* monolayer ZrS3 on TiTe2: ML-r2SCAN+rVV10 unrelaxed W_sep 0.28 J/m²
* single-layer antimonene/VTe2: ML-r2SCAN+rVV10 unrelaxed W_sep 0.24 J/m²
* single-layer ZrSe2/ZrTe2: ML-r2SCAN+rVV10 unrelaxed W_sep 0.25 J/m²
* single-layer WSe2/ZrSiS: ML-r2SCAN+rVV10 unrelaxed W_sep 0.31 J/m²